{"formula": "Mg3AuS (magnesium gold sulfide)", "sg": "Cmcm", "xc": "ML-r2SCAN meta-GGA", "resistivity at 300 K [μΩ cm]": 22.3}
{"formula": "amorphous La0.7Dy0.3O1.5 on Si", "xc": "ML-r²SCAN with hybrid band edges", "remark": "a learned potential made the glass; this method failed a lab check; 4f levels left out", "electron barrier [eV]": 1.70}
{"formula": "Er2MgSe4", "sg": "Fd-3m", "case": "Li on Mg's site", "xc": "ML-HSE06 hybrid DFT", "remark": "further charges may be stable; 4f levels left out", "transition level above valence band (0/-1) [eV]": 0.12}
{"formula": "SrCu(SeO3)2", "sg": "C2/c", "xc": "ML-r2SCAN meta-GGA", "remark": "without LO-TO splitting", "top optical phonon [cm⁻¹]": 850}
{"formula": "CuSiB6", "sg": "Cmce", "case": "Mn at the Cu position", "xc": "an ML model of the study of a defect (r²SCAN, against HSE06's band edges)", "remark": "further charges may be stable", "defect's formation energy in mid-gap, under the growth that favours it [eV]": 0.92}
{"formula": "CaMgS2 (calcium magnesium sulfide)", "sg": "Pmmn", "xc": "ML-r2SCAN meta-GGA", "hole mass [m_e]": 0.91}
{"formula": "CsGaTe2 (cesium gallium telluride)", "sg": "P41212", "xc": "ML-r²SCAN+rVV10", "remark": "without LO-TO splitting", "top optical phonon [cm⁻¹]": 228}
{"formula": "InxAl1−xAs (x = 0.625)/MgTe heterojunction, (110) orientation, at the in-plane lattice constant of GaSb", "xc": "ML-HSE06 + SOC", "remark": "this method failed a lab check", "hole barrier from the first layer into the second [eV]": 0.62}